1. platinum terbium sulfide Pt₃Tb₂S₂ (space group I2₁3, no. 199): ML-r²SCAN elastic constant (C44) 27.7 GPa